Estimates from a network trained on simulations for known or invented materials (not first-principles results)

ML-DFT-HSE06 gives a (1-10)-oriented Rb6Yb3Np4As2I20 surface (P-1, triclinic) (from the bulk band edges) an ionization energy of 4.5 eV. ML-DFT-r2SCAN predicts that the (10-12) surface of Na2GeTeO6 (P-31c) (from the bulk band edges) has an ionization energy of 7.3 eV.